# Estimates from a network trained on simulations for real and hypothetical materials

[ML-DFT (r2SCAN)] Mg2Cu3Pd5Rh2Au2 (space group Pmn21): stiffness coefficient c44 = 70 GPa
[ML-r²SCAN+rVV10 shifted to the HSE06 gap] Sr2ZnZrSe5 (space group Cmc21): estimated energy difference ΔE (absorption onset minus band gap) = 0.32 eV
[ML-r²SCAN+rVV10] monoclinic Mg4SnSe6 (space group Cc): hole DOS effective mass = 2.4 m_0
[ML-DFT (r2SCAN)] orthorhombic TaW2MnB4 (space group Pmm2): ε2 at 1 eV excluding the intraband (Drude) term = 38